Learned estimates of DFT results for known or invented materials.

When monolayer PdSe2 on PtTe is calculated with ML-r²SCAN+rVV10 with HSE06 band edges (remark: this method failed a lab check), the n-type Schottky barrier height is 1.1 eV.
We ran ML-r²SCAN+rVV10 on InI3 (space group P21/c) (remark: without LO-TO splitting) and found that its maximum zone-center phonon frequency (no LO-TO splitting) is 193 1/cm.
When amorphous Si0.57Ga0.43O0.987N0.532 is calculated with ML-r²SCAN+rVV10 (remark: a learned potential made the glass), the formation energy per atom (E_form) is -1.9 eV/atom.
When Fr2KYb2F17 (space group #35) is calculated with ML-r2SCAN, the conduction-band effective mass is 38 m_0.
When amorphous Sb23Zr14S63 is calculated with ML-r²SCAN with HSE06's shift (remark: a learned potential made the glass; this method failed a lab check), the predicted optical gap E_opt from Tauc extrapolation is 1.9 eV.
We ran ML-r²SCAN+rVV10 with HSE06 band edges on tetragonal PbF4(001) with a tetragonal Mo5Si3(110) overlayer (remark: this method failed a lab check) and found that its n-type Schottky barrier height is -0.1 eV.
We ran ML-r²SCAN+rVV10 with HSE06 band edges on Ag(111)/monolayer arsenene (remark: this method failed a lab check) and found that its n-type Schottky barrier height is 0.5 eV.
We ran ML-r2SCAN on crystalline V3WN4 on amorphous SiO2 (remark: a learned potential made the glass; this method failed a lab check) and found that its metal gate effective work function is 3.8 eV.
When the (10-11) facet of Ge2Se3 (space group #162) is calculated with ML-r2SCAN, the ionization potential (IP) is 5.6 eV.
When PtSnO4 (space group #62) is calculated with ML-r2SCAN, the modulus of rigidity (G) is 48 GPa.
When Ta3ZnCo2Ni5 (space group C2/m) is calculated with ML-r2SCAN, the formation enthalpy is -0.2 eV/atom.
We ran ML-r2SCAN on FrCs2NbV2B6O18 (space group #2) and found that its r2SCAN-calculated ε_inf is 2.9.
When AlP4Se8 (space group #216) is calculated with ML-r²SCAN+rVV10, the formation enthalpy is -0.2 eV/atom.
When the (110) surface of CaF2 (space group Fm-3m) (from the bulk band edges) is calculated with ML-r²SCAN+U, the ionization potential (IP) is 7.8 eV.
When the nitrogen self-interstitial (N_i) in C10H8FNO4 (space group #2) (defect formation energy minimized over growth conditions) is calculated with ML-r²SCAN+rVV10 with HSE06 band edges (remark: further charges may be stable), the defect formation energy with EF halfway between the VBM and CBM is 2.9 eV.
When GdBeSi2BO8 (space group P-1) is calculated with ML-DD-RSH-CAM with spin-orbit coupling, the predicted energy gap is 9.4 eV.
We ran ML-r2SCAN on amorphous 44.9Ta2O5–30.4ZnO–24.6TiO2 (mol%) (remark: a learned potential made the glass) and found that its static dielectric constant is 20.
When ScMn2VFe2 (space group #160) is calculated with ML-r2SCAN, the predicted energy gap is 0.0 eV.
We ran ML-r²SCAN+rVV10 on CrSn2O4(PO4)2 (space group #2) and found that its conduction-band effective mass is 16 m_0.
When vacancy-mediated hydrogen self-diffusion in Ti3C2H (space group #160) (path: the easiest) is calculated with ML-r²SCAN on a learned potential's paths, the activation energy for migration is 1.7 eV.
When amorphous Co61Fe20B19 is calculated with ML-r2SCAN (remark: a learned potential made the glass; the modulus is about 15% above a fully relaxed glass's), the Young's modulus E is 177 GPa.
When monolayer BiOCl on NbN(100) is calculated with ML-r²SCAN+rVV10 with HSE06 band edges (remark: this method failed a lab check), the n-type Schottky barrier height is -0.6 eV.
When hexagonal V2AlC(0001) covered by monoclinic Ta2O5(111) is calculated with ML-r²SCAN+rVV10 (remark: this method failed a lab check), the work of separation (WoS) is 2.9 J m⁻².
We ran ML-r2SCAN on the (010) facet of BeB14Sb8As8 (space group #7) and found that its surface formation energy is 1.1 J m⁻².